These calculated values have been blurred a little, so none is exact

According to approximate HSE06, a vacancy on the O sublattice paired with substitutional Mg on the Hf site at nearest-neighbour distance in ferroelectric orthorhombic HfO2 has a position of the -2/-4 level above the VBM of 4.75 eV.
At the approximate HSE06 level, a nearest-neighbor pair of Zn at a Si site and Al replacing a Si atom in diamond cubic Si [Fd-3m] shows an equilibrium binding energy at the valence band's top of 1.43 eV.
At the approximate HSE06 level, Mg occupying one B site adjacent to C occupying one N site in hexagonal BN shows a neutral binding energy of 1.46 eV.
According to approximate HSE06, B on Si's site next to Y on Hf's site in hafnon (HfSiO4) has a E_B (neutral) of 1.23 eV.
According to approximate HSE06, interstitial F in germanium has a ε(+1/-1) − E_V of -0.23 eV.
At the approximate HSE06 level, Ta at a site normally held by Zr as a nearest neighbour of an interstitial O atom in monoclinic ZrO2 [P21/c] (remark: Ta_Zr–O_i(+1) is lower with its parts further apart) shows a stabilization energy of the pair in Ta_Zr(+1) + O_i(0) → Ta_Zr–O_i(+1) of -0.22 eV.
At the approximate r2SCAN level, interstitial Ni with charge +2 in GaN [P63mc] (wurtzite, unpaired electrons: 2) shows a diffusion barrier (within the (0 0 1) plane) of 1.94 eV.
According to approximate r2SCAN, O_C with a neighbouring V_C [+2] in SiC (4H) has a kinetic barrier to long-range diffusion (within the (0 0 1) plane) of 3.88 eV.
At the approximate HSE06 level, Be occupying one Ga site and B on the Ga sublattice on neighbouring sites in zinc-blende GaAs [F-43m] shows a charge-conserving binding energy for B_Ga(0) + Be_Ga(-1) → B_Ga–Be_Ga(-1) of 0.03 eV.
According to approximate HSE06, a vacancy on the oxygen site next to a V_Zr vacancy in Hf0.5Zr0.5O2 in hafnia's polar orthorhombic form, with Hf and Zr in alternate (001) planes (remark: the host may rearrange around v_O–v_Zr(+1); the host may rearrange around v_O–v_Zr(0)) has a ε(+1/0) referenced to the valence band edge of 1.14 eV.
According to approximate HSE06, a nearest-neighbor pair of a H interstitial and Cl at a Se site in zinc-blende ZnSe has a binding energy of the complex formed via Cl_Se(+1) + H_i(-1) → Cl_Se–H_i(0) of 1.13 eV.